According to ML-r²SCAN+rVV10 with HSE06 band edges, La2SiO5(10-1) [P21/c]/MgSiAs2(001) [I-42d] has a VBM of the film relative to the substrate of -2.97 eV.
At the ML-r²SCAN+rVV10 with HSE06 band edges level, F-43m AlP(111)A on Cmce LaOS(201) shows a VBM of the film relative to the substrate of -0.24 eV.
According to ML-r²SCAN+rVV10 with HSE06 band edges, SrSe(100) [Fm-3m]/CuScO2(10-10) [P63/mmc] has a VBM of the film relative to the substrate of 0.65 eV.
According to ML-r²SCAN+rVV10 with HSE06 band edges, InPO4(001) [Cmcm]/WSe2(0001) [P63/mmc] has a VBM of the film relative to the substrate of -0.97 eV.
At the ML-r²SCAN+rVV10 with HSE06 band edges level, La2Si2O7(011) [P21/c]/Mg2GeO4(110) [Fd-3m] shows a VBM of the film relative to the substrate of 0.61 eV.
According to ML-r²SCAN+rVV10 with HSE06 band edges, Li3Sb(100) [Fm-3m]/Y2Si2O7(110) [C2/m] has a VBM of the film relative to the substrate of 5.18 eV.
At the ML-r²SCAN+rVV10 with HSE06 band edges level, AlGaAs2(100) [P-4m2] [zincblende (110)]/Sb2S3(100) [Pnma] shows a VBM of the film relative to the substrate of 0.93 eV.
At the ML-r²SCAN+rVV10 with HSE06 band edges level, InGaAs2(112) [P-4m2] [zincblende (110)]/SrAs(10-10) [P-62m] shows a VBM of the film relative to the substrate of -0.09 eV.
At the ML-r²SCAN+rVV10 with HSE06 band edges level, Pm-3m SrMnO3(111) on P-1 HfZrO4(110) [baddeleyite (110)] shows a VBM of the film relative to the substrate of 0.40 eV.
According to ML-r²SCAN+rVV10 with HSE06 band edges, CdO(100) [Fm-3m]/Ba3As14(010) [P21/c] has a VBM of the film relative to the substrate of -0.86 eV.
According to ML-r²SCAN+rVV10 with HSE06 band edges, PbTe(111) [Fm-3m]/TlInTe2(110) [I4/mcm] has a VBM of the film relative to the substrate of 0.19 eV.
According to ML-r²SCAN+rVV10 with HSE06 band edges, GeO2(10-11) [P3121]/GaAs(111)B [F-43m] has a VBM of the film relative to the substrate of -3.64 eV.
At the ML-r²SCAN+rVV10 with HSE06 band edges level, SnO(001) [P4/nmm]/LaScO3(111) [Pnma] shows a VBM of the film relative to the substrate of 2.63 eV.
According to ML-r²SCAN+rVV10 with HSE06 band edges, Ba3As2O8(0001) [R-3m]/CaAgAs(10-10) [P-62m] has a VBM of the film relative to the substrate of -5.01 eV.
According to ML-r²SCAN+rVV10 with HSE06 band edges, Mg2GeO4(111) [Fd-3m]/SrTiO3(110) [Pm-3m] has a VBM of the film relative to the substrate of -0.77 eV.
At the ML-r²SCAN+rVV10 with HSE06 band edges level, GeTe(11-20) [R3m]/Sr2NI(10-11) [R-3m] shows a VBM of the film relative to the substrate of 0.34 eV.
At the ML-r²SCAN+rVV10 with HSE06 band edges level, ZnSe(110) [F-43m]/TiNiSn(110) [F-43m] shows a VBM of the film relative to the substrate of -1.36 eV.
At the ML-r²SCAN+rVV10 with HSE06 band edges level, SrNb2O6(010) [P21/c]/PbSe(100) [Fm-3m] shows a VBM of the film relative to the substrate of -3.45 eV.
At the ML-r²SCAN+rVV10 with HSE06 band edges level, SrZrO3(001) [Pnma]/Cd2TiO4(001) [I4/mmm] shows a VBM of the film relative to the substrate of -0.61 eV.
According to ML-r²SCAN+rVV10 with HSE06 band edges, MgSiN2(010) [Pna21]/Dy2O2Te(101) [I4/mmm], lattice match 2 (remark: 4f levels left out) has a VBM of the film relative to the substrate of -1.79 eV.
According to ML-r²SCAN+rVV10 with HSE06 band edges, TiO2(110) [P42/mnm]/RuSe2(100) [Pa-3], lattice match 2 has a VBM of the film relative to the substrate of -1.78 eV.
According to ML-r²SCAN+rVV10 with HSE06 band edges, ZnTe(110) [F-43m]/BaSnO3(110) [Pm-3m] has a VBM of the film relative to the substrate of 2.74 eV.
At the ML-r²SCAN+rVV10 with HSE06 band edges level, C2/m Ca3V2O8(100) on Fd-3m Si(110) shows a VBM of the film relative to the substrate of -3.83 eV.
According to ML-r²SCAN+rVV10 with HSE06 band edges, GaSb(110) [F-43m]/Ga2O3(10-11) [R-3c] has a VBM of the film relative to the substrate of 3.93 eV.
According to ML-r²SCAN+rVV10 with HSE06 band edges, Rb2PtCl6(110) [Fm-3m]/YF3(101) [Pnma] has a VBM of the film relative to the substrate of 2.95 eV.
At the ML-r²SCAN+rVV10 with HSE06 band edges level, Ba2ZnSb2(010) [Ibam]/SrTa2O6(100) [Pnma] shows a VBM of the film relative to the substrate of 4.75 eV.
According to ML-r²SCAN+rVV10 with HSE06 band edges, Fm-3m SrF2(111) on R-3m GeSb2Te4(0001) has a VBM of the film relative to the substrate of -4.78 eV.
According to ML-r²SCAN+rVV10 with HSE06 band edges, ScNiBi(110) [F-43m]/Be2C(111) [Fm-3m] has a VBM of the film relative to the substrate of 0.80 eV.
At the ML-r²SCAN+rVV10 with HSE06 band edges level, P6222 CrSi2(10-10) on P3121 BeF2(10-11) shows a VBM of the film relative to the substrate of 7.03 eV.
At the ML-r²SCAN+rVV10 with HSE06 band edges level, Rb2O(100) [Fm-3m]/CsF(110) [Fm-3m] shows a VBM of the film relative to the substrate of 4.25 eV.
According to ML-r²SCAN+rVV10 with HSE06 band edges, Lu2Ti2O7(100) [Fd-3m]/SmSI(0001) [R-3m] (remark: 4f levels left out) has a VBM of the film relative to the substrate of -0.24 eV.
According to ML-r²SCAN+rVV10 with HSE06 band edges, CaCN2(01-12) [R-3m]/Sb2Se3(100) [Pnma], lattice match 2 has a VBM of the film relative to the substrate of -0.34 eV.